Estimates for ideal, clean interfaces

cubic GaP (100) deposited on tetragonal Ba2CaWO6 (110) by surrogate r2SCAN+rVV10 => work of separation W_sep 1 J m-2
hexagonal MoC (11-20) deposited on tetragonal K2MgH4 (001) by surrogate r2SCAN+rVV10 (remark: this method failed a lab check: work of separation) => work of separation W_sep 0.7 J m-2
tetragonal MoO2 (001) deposited on orthorhombic TiSi (110) by surrogate r2SCAN+rVV10 => work of separation W_sep 2.3 J m-2
rhombohedral CuAlO2 (01-12) deposited on tetragonal BaSrTi2O6 (110) [perovskite (100)] by surrogate r2SCAN+rVV10 => work of separation W_sep 1.7 J m-2
I41/amd YSi2(103) on I-42d AgInS2(101) by surrogate r2SCAN+rVV10 (remark: this method failed a lab check: work of separation) => work of separation W_sep 0.9 J m-2
Ia-3 Tm2O3(110) on F-43m BN(110) by surrogate r2SCAN+rVV10 => work of separation W_sep 1.9 J m-2
P63/mmc WB2(10-12) on I41/amd CaCrO4(110) by surrogate r2SCAN+rVV10 (remark: this method failed a lab check: work of separation) => work of separation W_sep 1.5 J m-2
Fd-3m ZrW2(111) on R-3c GaF3(01-12) by surrogate r2SCAN+rVV10 (remark: this method failed a lab check: work of separation) => work of separation W_sep 2.4 J m-2